Estimates, from a fitted model

# ML-estimated electron effective mass [m₀]; ML-estimated energy of formation [eV/atom]
Zr0.99Re0.01Br2.87 1.8, -1.62
Al2HBr7 0.52, -1.15
In0.75Ga0.25N 0.08, -0.22
Cd1.45In1.1Sn0.315Si0.135O4 0.23, -1.74
K3N7 1.2, -0.09
Na5GdW4O16 6.5, -2.46
Tl6ReSeS4 0.37, -0.37
MgGa2Te4 0.42, -0.60